Surrogate-model predictions

Within ML-estimated HSE06, the titanium–tungsten complex (Ti(Ga)–W(Ga)) in zinc-blende GaAs is found to have an Eb (Ti(Ga)^+1 + W(Ga)^+2 → (Ti(Ga)–W(Ga))^+3, isolated defects minus complex) of -0.43 eV.
Within ML-estimated HSE06, the silver–zinc complex (Ag(Si)–Zn(Si)) in beta-Si3N4 is found to have an Eb (Ag(Si)^-3 + Zn(Si)^-2 → (Ag(Si)–Zn(Si))^-5, isolated defects minus complex) of -2.3 eV.
Within surrogate HSE06, the indium–nitrogen complex (In(Hf)–N(i)) in m-HfO2 is found to have an Eb (In(Hf)^0 + N(i)^+3 → (In(Hf)–N(i))^+3, isolated defects minus complex) of 0.9 eV.
Within ML-HSE06, the cadmium–phosphorus complex (Cd(Ga)–P(O)) in beta-Ga2O3 is found to have an Eb (EF = Ev + Eg/2, isolated defects minus complex) of 1 eV.
Within ML-predicted HSE06, Ge on Zn's site next to Re on Zn's site in wurtzite ZnO [P63mc] is found to have an Eb (Ge(Zn)^0 + Re(Zn)^+1 → (Ge(Zn)–Re(Zn))^+1, isolated defects minus complex) of 0.29 eV.
The yttrium–zirconium complex (Y(Hf)–Zr(Si)) in hafnon (HfSiO4) was studied in surrogate HSE06, where its Eb (Y(Hf)^-1 + Zr(Si)^-1 → (Y(Hf)–Zr(Si))^-2, isolated defects minus complex) equals -0.21 eV.
The magnesium–fluorine complex (Mg(In)–F(i)) in zinc-blende InP [#216] was studied in surrogate HSE06, where its Eb (p-type limit, EF = Ev, isolated defects minus complex) equals 0.81 eV.
Within ML-estimated HSE06, the beryllium–silicon complex (Be(Sc)–Si(O)) in C-type Sc2O3 is found to have an Eb (Be(Sc)^-1 + Si(O)^-2 → (Be(Sc)–Si(O))^-3, isolated defects minus complex) of 0.64 eV.